Estimates from a network trained on simulations for possibly hypothetical materials (not first-principles results):

ML-r2SCAN predicts that trigonal Cu3Pd4As2 (P-3m1) has a shear modulus of 29.8 GPa. ML-r²SCAN+rVV10 with HSE06 band edges predicts that P63/mmc Nb4AlC3(0001) on R-3m SrCN2(01-12) (remark: this method failed a lab check) has a barrier height ΦBn of 1.20 eV. ML-r2SCAN predicts that NdLuO3 (Pnma) has an electronic part of the relative permittivity (εel) of 4.32. ML-r²SCAN+rVV10 predicts that K7Na2InI6Br6 (Fm-3m) has an electron band mass of 0.60 mₑ. ML-r²SCAN+rVV10 with HSE06 band edges predicts that the orthorhombic K2Se3(110)/rock-salt PbPo(111) heterojunction has a VBO (K2Se3 − PbPo) of -1.01 eV. ML-r²SCAN+rVV10 gives P42/mnm RuO2(100) on R-3m NaInSe2(10-14) (remark: this method failed a lab check) an interface separation energy of 0.70 J/m2. ML-HSE06 gives the (11-20) hexagonal AcHSe surface (P63/mmc) (from the bulk band edges) an ionization energy of 5.26 eV. ML-r2SCAN gives the (2 1 0) cubic TiAuZr6 surface (Pm-3) a surface formation energy of 1.84 J/m2. ML-r2SCAN predicts that the (01-15) surface of Ta4Ru (R-3m) has a work function Φ of 4.57 eV. ML-GW (G0W0 from HSE06) predicts that orthorhombic HgAg2TeBr2 (Cmc21) has a predicted VBM–CBM gap of 2.66 eV. ML-r²SCAN+rVV10 gives Pnnm CuSe2(101) on Fm-3m CaF2(110) (remark: this method failed a lab check) an interface separation energy of 0.32 J/m2. ML-r2SCAN gives MgRh3C (Pm-3m) a plasma frequency ωp of 3.79 eV. ML-r²SCAN+U predicts that triclinic Ge2Sc3VP6O24 (P1) has a bulk elastic modulus of 64 GPa. ML-r2SCAN predicts that the (10-12) hexagonal Rh3Au3Li2 surface (P63/mcm) has a work function Φ of 4.43 eV. ML-r2SCAN gives tetragonal Au2BaP3 (I-42m) (remark: without LO-TO splitting) a highest phonon wavenumber at q = 0 (without LO–TO splitting) of 432 cm-1. ML-r²SCAN+rVV10 gives amorphous HfGaON (23.2 at.% Hf, 14.9 at.% Ga, 48.3 at.% O and 13.6 at.% N) (remark: a learned potential made the glass) a Young's modulus of 142 GPa. an ML model of a dielectric-dependent hybrid with spin–orbit coupling predicts that the β-AlGaO3/β-(AlxIn1−x)2O3 (x = 0.75) interface, (010) orientation, at the in-plane lattice constant of β-Ga2O3 (remark: this method failed a lab check) has a VBO (β-AlGaO3 − β-Al1.5In0.5O3) of 0.24 eV. ML-r2SCAN gives Ge3B2Pd2Ru2Pt3 (Pmmm) a plasma frequency ωp of 3.14 eV. ML-r²SCAN+rVV10 gives triclinic Y7LaSe2S10 (P1) a heat of formation of -2.39 eV atom⁻¹. ML-r2SCAN predicts that tetragonal AuRu2La3 (P4/mmm) has a plasma frequency ωp of 3.62 eV. ML-r2SCAN gives Y3SnSe2 (C2/m) a predicted VBM–CBM gap of 0.00 eV. ML-r2SCAN predicts that amorphous SiBON (34.6 at.% Si, 3.4 at.% B, 37.2 at.% O and 24.8 at.% N) (remark: a learned potential made the glass) has a DC dielectric constant of 5.39. ML-HSE06 gives NaLaCdF6 (P3) a heat of formation of -3.37 eV atom⁻¹. ML-r2SCAN gives trigonal Au2Ni8Cu2CrZn3 (P3m1) a plasma frequency ωp of 3.34 eV.